Machine-learning estimates (not simulated directly).

ML-r2SCAN meta-GGA run on MgZrZn3Mo2 in I4/mmm, (001) surface finished: r²SCAN adsorption energy of Cl = -2.14 eV
ML-r2SCAN+U run on Ba3NiCr2O9 in P-3m1 finished: bulk modulus K = 143 GPa
ML-r2SCAN+rVV10 with HSE06 band edges run on monoclinic La2NiSnS6 (lanthanum nickel tin sulfide) in C2/m, Co(Sn) center, at the chemical potential limit most favorable to the defect (remark: further charges may be stable) finished: formation energy for EF in the middle of the band gap = 0.99 eV
ML-r2SCAN meta-GGA run on tetragonal Zr-Sc-Zn-Sn compound Zr2Sc6Zn2Sn in P4/mmm finished: E_form = -0.28 eV/atom
ML-r2SCAN+rVV10 run on 1L-MoTe2 supported on NbS2 finished: unrelaxed work of adhesion = 0.37 J/m^2
ML-r2SCAN meta-GGA run on Cs2SrPu2O7 in I4/mmm finished: CBM effective mass = 7.2 m₀
ML-r2SCAN+rVV10 run on tetragonal Hg2Cd2BeSe5 (mercury cadmium beryllium selenide) in I-4m2, (100) face, from the bulk band edges finished: ionisation energy = 5.61 eV
ML-HSE06 hybrid DFT run on LiCdTiNbO6 in Pc (remark: without LO-TO splitting) finished: maximum zone-center phonon frequency (no LO-TO splitting) = 872 cm^-1